| crystal | space group | theory | mean electron mass [electron masses] |
|---|---|---|---|
| Ga5LaSe4Si2 | Cm | ML-r2SCAN+rVV10 | 0.36 |
| rubidium iridium lead hydride (RbIrPbH6) | P3m1 | ML-r2SCAN meta-GGA | 0.68 |
| cesium potassium scandium fluoride (Cs2KSc3F12) | R-3m | ML-r2SCAN meta-GGA | 5.8 |
| barium zirconium oxide (Ba5Zr2O9) | P1 | ML-r2SCAN meta-GGA | 0.96 |
| C18H12Cl3OP | P-1 | ML-r2SCAN meta-GGA | 6.7 |
| YLaN2 | P21/c | ML-HSE06 with spin-orbit coupling where it matters, over all directions | 0.45 |
| C12H28Sb6NiS2 | P-1 | ML-r2SCAN+rVV10 | 1.76 |
| Rb2NaW3F12 | R-3m | ML-r2SCAN+U | 0.63 |
| Ni8O9 | R-3m | ML-r2SCAN+U | 1.92 |
| SbAsS | P1 | ML-r2SCAN+rVV10 | 0.36 |
| AlF12In5Se2 | Fddd | ML-r2SCAN meta-GGA | 0.46 |
| Ag2F6SbTl | R3 | ML-r2SCAN+rVV10 | 1.17 |
| C12H24W3O12Sm | R3 | ML-r2SCAN+rVV10 | 15.3 |
| B12Mo2Ni9O33 | P6_522 | ML-r2SCAN+U | 14.7 |
| copper silver tungsten sulfide (CuAgWS7) | P-1 | ML-r2SCAN meta-GGA | 1.90 |
| CuNiHfO4 | P4122 | ML-r2SCAN+U | 4.9 |
| Br2I4NaU | C2 | ML-r2SCAN+U+rVV10 | 11.6 |
| Fr2Ru2Ge2O7 | P21/c | ML-r2SCAN meta-GGA | 1.22 |
| Ce2P2S | P63/mmc | ML-r2SCAN meta-GGA | 9.1 |
| sodium lithium fluoride (NaLi3F4) | Pm-3m | ML-r2SCAN meta-GGA | 0.66 |
| PbMgF4 | I41md | ML-r2SCAN meta-GGA | 0.96 |
| thallium barium titanium oxide (Tl3Ba2TiO6) | C2/m | ML-r2SCAN+rVV10 | 0.60 |
| BiISe | Pnma | ML-r2SCAN+rVV10 | 0.38 |
| lutetium molybdenum oxide (Lu2MoO5) | P4/m | ML-r2SCAN meta-GGA | 2.31 |
| C12H9ClTi2O4Fe | Cc | ML-r2SCAN+rVV10 | 13.3 |
| Ag7Au7Cl18I14Ra | P2_1 | ML-r2SCAN+rVV10 | 1.94 |
| Ag4Cs2HgS6SnTe2 | P2_1/m | ML-r2SCAN+rVV10 | 0.50 |
| F13Hg3Rb3ScTl | R-3 | ML-r2SCAN meta-GGA | 0.97 |
| sodium protactinium selenide (Na3PaSe4) | Cmmm | ML-r2SCAN+rVV10 | 9.8 |
| Ba6O4Si3Te8 | P4/mmm | ML-r2SCAN, without spin-orbit coupling, over all directions | 0.45 |
| HInO2 | P2_13 | ML-r2SCAN meta-GGA | 0.266 |
| Cs6Gd6Pt6I2O23 | P42/mnm | ML-r2SCAN meta-GGA | 1.20 |